According to ML-r2SCAN, tetragonal LiFe$_{3}$Cu$_{3}$SnW$_{3}$ (#123) has an energy gain of the FM state over the most stable alternative spin configuration of -68 meV per magnetic atom.
At the ML-r2SCAN level, tetragonal CaZnGa$_{2}$Ge (#119) shows a 700–1350 nm absorption cross section per volume of a sphere in water in the small-particle limit of 4.44 μm²/μm³.
At the ML-r2SCAN level, hexagonal YNiIn (#189) shows a stiffness coefficient c$_{44}$ of 52.4 GPa.
According to ML-r2SCAN with HSE06's shift, amorphous Ta55Sc25Ni20 oxide (remark: a learned potential made the glass; this method failed a lab check) has an index of refraction at 633 nm of 2.097.
According to ML-r2SCAN shifted to the HSE06 gap, La6NpO12 (R-3) has a refractive index n (λ → ∞) of 1.99.
According to ML-r2SCAN, tetragonal Mg$_{2}$AuNb (#139) (remark: probably metallic, and in good metals electrons carry most of the heat) has a κ$_{L}$,min of 0.758 W/(m K).
At the ML-r2SCAN+U+rVV10 level, Rb3Li4Tl3Fe8Cl32 (P-1) shows an estimated minimum direct band gap of 1.34 eV.
At the ML-r2SCAN+U level, Sr3Au2O8 (C2) shows a characteristic Debye temperature Θ of 283 K.
At the ML-r2SCAN+rVV10 level, orthorhombic ordered Ca$_{2}$Th$_{3}$Al$_{2}$Te$_{4.5}$Se$_{6.5}$ (#35) (at 300 K) shows an upper cut-off frequency enclosing 90% of the integrated spectral thermal conductivity κ(ω) of 81 1/cm.
According to ML-HSE06, rhombohedral LiCu$_{2}$OsO$_{6}$ (#146) has an energy gain of the FM state over the most stable alternative spin configuration of -11 meV per magnetic atom.
According to ML-r2SCAN, monoclinic HgP$_{7}$ (#14) has a transverse wave speed c$_{T}$ of 2.45 km s⁻¹.
According to ML-r2SCAN, hexagonal UAuSn (#194) has a largest local spin moment inside an integration sphere of 2.82 Bohr magnetons.
According to ML-r2SCAN, orthorhombic CsRe$_{2}$O$_{6}$ (#65) has a crystal binding energy relative to isolated atoms of 5.49 eV atom⁻¹.
According to ML-r2SCAN, CaAl5Mo6Pd9 (P4mm) has a stiffness coefficient c$_{11}$ of 302 GPa.
According to ML-r2SCAN, triclinic RbNaTcWF$_{12}$ (#1) has an electron effective mass for density of states calculations of 21.0 m₀.
According to ML-r2SCAN+rVV10, HfNCl (R-3m) (at 300 K) has a percent 4-phonon contribution to τ⁻¹ of heat-carrying phonons of 5.47.
According to ML-r2SCAN, Sc8Si3NS3 (R-3m) has an elastic modulus of 155 GPa.
At the ML-r2SCAN level, trigonal Mn$_{8}$Bi$_{3}$TeSe$_{12}$S$_{2}$ (#164) shows a crystal binding energy relative to isolated atoms of 3.43 eV atom⁻¹.
At the ML-r2SCAN level, monoclinic Pd$_{5}$CuGe (#15) shows a 700–1350 nm absorption cross section per volume of a sphere in water in the small-particle limit of 4.71 μm²/μm³.
At the ML-r2SCAN level, trigonal Sc$_{2}$NbFe$_{9}$ (#156) shows an interconnect figure of merit ρλ of 22.1 ×10⁻¹⁶ Ω m².
At the ML-r2SCAN level, tetragonal La$_{2}$Na$_{2}$O$_{2}$TeS (#99) shows a longitudinal piezoelectric d constant maximised over direction of 5.5 pC/N.
At the ML-r2SCAN level, C12H28ClN (I-4) shows a r2SCAN-calculated gap in the absence of spin-orbit effects of 5.73 eV.
At the ML-r2SCAN+rVV10 level, MgSn2As2 (I41/amd) shows a visible transmittance T$_{vis}$ at a film thickness of 10 nm of 35.9 %.
At the ML-r2SCAN+rVV10 level, CrGeSe4 (P2/m) shows a characteristic Debye temperature Θ of 213 K.
At the ML-r2SCAN+rVV10 level, orthorhombic YZnAgHgSe$_{4}$ (#69) shows a stiffness coefficient c$_{12}$ of 38 GPa.
According to ML-r2SCAN+rVV10 and r2SCAN, tetragonal In$_{2}$GeTe (#122) has a maximum shear piezoelectric coefficient d of 6.2 pC/N.
According to ML-r2SCAN+rVV10, trigonal MgBr$_{2}$(0001)/hexagonal YCuO$_{2}$(11$\bar{2}$2) has an interface dipole of -0.29 eV.
According to ML-r2SCAN, tetragonal LaPdCuAs$_{2}$ (#119) has a Fermi-level density of states of 0.430 per eV per atom.
At the ML-r2SCAN level, monoclinic Y$_{2}$FeO$_{4}$ (#10) shows a magnetization of 0.002 T.
At the ML-r2SCAN level, hexagonal SrLaSi (#194) shows a B/G of 1.68.
At the ML-r2SCAN+rVV10 and r2SCAN level, rhombohedral HfSi$_{6}$Te$_{8}$ (#148) shows a hole effective mass including the polaron correction of 0.65 m₀.
According to ML-r2SCAN, hexagonal Ba$_{3}$Zn$_{3}$O (#176) has a reflectivity at 633 nm of 49.2 %.